Estimates, from a fitted model

For each compound: ML-estimated enthalpy of formation [eV/atom]; ML-estimated thermal conductivity [W/(m K)]
Mg(AsF$_{6}$)$_{2}$ -2.54 2.0
FeH$_{2}$SeO$_{5}$ -1.13 2.9
Cd2Co11 0.07 53
CoAl4 -0.32 22
H$_{3}$AsO$_{4}$ -1.19 2.8
K$_{6}$CeSi$_{2}$O$_{9}$ -2.73 1.8
NiSn$_{3}$ -0.19 31
Ce$_{4}$Rh$_{23}$Ni$_{6}$ -0.36 23
Ni$_{0.08}$Zn$_{0.92}$O -1.75 14
Li$_{4}$Ho$_{6}$Sn$_{8}$Se$_{27}$ -1.12 0.78
S5Si3 -0.78 6.5
Cs6Gd4O9 -2.69 1.5
Ge$_{14}$H$_{10}$ 0.11 5.8
Cs$_{9}$Al$_{3}$B$_{2}$H$_{24}$ -0.35 1.2
BaHClO -2.39 1.9
PdBr4 -0.26 1.7
NaAl(CO)4 -1.29 4.1
NdCoW$_{5}$ 0.07 13
TlSbBr4 -0.75 0.38
CuSbTe -0.10 2.4
Hf$_{0.95}$V$_{0.05}$C$_{0.97}$ -1.06 26
SnPd2 -0.60 27
LuO$_{12}$ (space group #225) -0.48 1.5
K$_{3}$WN$_{3}$ -0.54 2.3
Ba$_{2}$NbCoO$_{6}$ -2.79 2.8
LaTe$_{4}$ -0.98 18
Li7AsSe6 -1.08 1.3
Ta$_{4}$Ge -0.24 12
RbAg$_{2}$Te$_{2}$ -0.50 3.8
CsMn$_{2}$Re$_{5}$O$_{20}$ -1.80 2.0
Al$_{5}$V$_{2}$ -0.26 10
Ta$_{0.9}$Nb$_{0.1}$C$_{0.98}$ -0.74 46